Approximate values: calculated results with some random noise added.

Our approximate r²SCAN+rVV10 with HSE06 band edges estimate of the valence band offset ΔE<sub>v</sub> (positive if lower in ZnPS<sub>3</sub>) for ZnPS3 on WSe2 (remark: this method failed a lab check: barrier for holes) is about 1.21 eV.
Approximate r2SCAN puts the ideal work of separation with unrelaxed surfaces for a crystalline MoTiN<sub>2</sub> electrode on a-ZrO<sub>2</sub>, interfacial oxygen 4.5 nm⁻² (remark: a learned potential made the glass) at about 5.43 J/m^2.
The approximate r²SCAN+rVV10 with HSE06 band edges functional places the conduction band offset ΔE<sub>c</sub> (positive if lower in Sc<sub>2</sub>Se<sub>3</sub>) for a Cu<sub>2</sub>O(110)/Sc<sub>2</sub>Se<sub>3</sub>(001) heterostructure at about 0.74 eV.
The value we adopt for the approximate r2SCAN [1 0 0] migration barrier of Cr diffusing interstitially in HZO (Pc, ordered ferroelectric, q = 0, unpaired electrons: 2) (remark: If the spin changes on the way, to 4 unpaired electrons, the barrier in r2SCAN could be as low as 1.94 eV; If the spin changes on the way, to 4 unpaired electrons, the barrier in HSE06 could be as low as 1.79 eV) is 2.49 eV.
In this work, the metastable (-3/-4) thermodynamic transition level above the valence band edge for a defect pair of a N interstitial and Al-site Ge (N<sub>i</sub>–Ge<sub>Al</sub>) in aluminum nitride (remark: the host may rearrange around Ge_Al–N_i(-4); Ge_Al–N_i(-4) may not be converged) at the approximate r2SCAN level is about 3.99 eV.
Evaluating the conduction band offset ΔE<sub>c</sub> (positive if lower in FeSe<sub>2</sub>) for a CuScO<sub>2</sub>(11-22)/FeSe<sub>2</sub>(101) heterostructure with approximate r²SCAN+rVV10 with HSE06 band edges gives 1.2 eV.
The approximate HSE06 prediction for the pair binding energy (> 0 is attractive) for neutral pair from neutral constituents of a defect pair of Si-site Zr and Si-site Ga (Zr<sub>Si</sub>–Ga<sub>Si</sub>) in low quartz (silica) is about 0.0 eV.
Our approximate r2SCAN estimate of the energy of segregation from the germanium interior to the interface for Be in place of Ge or Si at the interface of Ge on Si(110) (0.8×10¹⁴ per cm²) is 0.17 eV.
Within the approximate r2SCAN approximation, the E(d = 3.96 Å) − E(nearest pair) for q = +4 (lowest found) for a vacancy of O next to a vacancy of O in rutile TiO2 (P42/mnm) (remark: sensitive to the host's soft mode; v_O–v_O(+4) may not be converged) takes the value about 2.19 eV.
Approximate HSE06 puts the pair binding energy (> 0 is attractive) for neutral pair from neutral constituents for a defect pair of O-site F and Si-site Al (F<sub>O</sub>–Al<sub>Si</sub>) in alpha-quartz silica (remark: the host may rearrange around F_O(0)) at about 5.95 eV.
For the energy of segregation from the silicon interior to the interface for the Cl interstitial at the interface between Si<sub>0.5</sub>Ge<sub>0.5</sub> and the Si(111) substrate (0.65×10¹⁴/cm²) (remark: the alloy is an ordered stand-in), the approximate r2SCAN value is about -0.34 eV.
[approximate HSE06 + spin-orbit coupling] The conduction band offset ΔE<sub>c</sub> (positive if lower in Al<sub>0.1875</sub>Ga<sub>0.8125</sub>Sb) for the junction between Ga<sub>0.8125</sub>Al<sub>0.1875</sub>Sb and In<sub>0.125</sub>Ga<sub>0.875</sub>As<sub>0.1875</sub>Sb<sub>0.8125</sub> grown on GaSb(110) is about -0.38 eV.
The approximate r2SCAN number for the ΔE<sub>seg</sub> (Si<sub>0.5</sub>Ge<sub>0.5</sub> bulk → interface) of Si<sub>0.5</sub>Ge<sub>0.5</sub> on (111) Si with In substitution for either Ge or Si at the interface (0.65×10¹⁴/cm²) (remark: the alloy is an ordered stand-in) is about 0.2 eV.
We report the approximate r²SCAN+rVV10 with HSE06 band edges valence band offset ΔE<sub>v</sub> (positive if lower in SiH) for SiH on WSTe (remark: this method failed a lab check: barrier for holes) as about 0.83 eV.
For Fd-3m ZnGa2O4(100) on Fm-3m KH(100), we find the approximate r²SCAN+rVV10 with HSE06 band edges conduction band offset ΔE<sub>c</sub> (positive if lower in KH) to be -1.9 eV.
According to approximate r2SCAN, the ΔE<sub>seg</sub> (GaAs bulk → interface) for the Si-for-Al or Si-for-Ga substitution at the heterointerface of Al<sub>0.5</sub>Ga<sub>0.5</sub>As on (001)-oriented GaAs (0.78×10¹⁴/cm²) equals about 0.04 eV.
With approximate HSE06, the (-3/-7) thermodynamic transition level above the valence band edge for a defect pair of N-site O and Si-site C (O<sub>N</sub>–C<sub>Si</sub>) in β-silicon nitride (remark: some electrons of C_Si–O_N(-3) may be the host's own; C_Si–O_N(-7) can rearrange into a lower defect; the host may rearrange around C_Si–O_N(-7); C_Si–O_N(-7) may not be converged; some electrons of C_Si–O_N(-7) may be the host's own) is about 5.6 eV.
